# ML estimates for possibly hypothetical materials (not simulated directly)

[ML-r2SCAN with HSE06 band edges] film of AgZn on ZnO(101̄0) (remark: this method failed a lab check): electron injection barrier = 0.07 eV
[ML-r2SCAN+rVV10] NiSi₂(110) contact to ML GaSe: work per unit area to rigidly separate the interface = 0.33 J/m^2
[ML-r²SCAN] (100) Ta₃Sn surface in Pnma: work function Φ = 4.12 eV
[ML-r2SCAN+rVV10] Cu(001) on MgAl2O4(001) (spinel structure) (remark: this method failed a lab check): interfacial work of separation = 0.80 J/m^2
[ML-r2SCAN+U] Al6OF11 in P1: predicted energy band gap = 2.25 eV
[ML-HSE06] Mg3ZnS4 in P-43m, Zn on S's site (remark: further charges may be stable): (0/-) acceptor level above the valence band = 3.84 eV
[ML-HSE06] (001) Ca₂GeO₄ surface in P2₁/c, from the bulk band edges: ionization potential (IP) = 6.11 eV
[ML-HSE06] La₂CoGaBi in P4/mmm: predicted energy band gap = 0.00 eV
[ML-HSE06] SrSn2As2 in P42mc, Se on As's site (remark: further charges may be stable): (0/-) acceptor level above the valence band = 0.61 eV
[ML-r2SCAN with HSE06 band edges] Cu₂Ga₂SeS₃ in C2, F_{Se} (remark: further charges may be stable): (0/-) acceptor level above the valence band = 1.37 eV
[ML-HSE06] SrWO₂ in Cmcm: predicted energy band gap = 0.62 eV
[ML-r²SCAN] Y₂Rh₂In in C2/c: resistivity ρ at 300 K = 71 μΩ·cm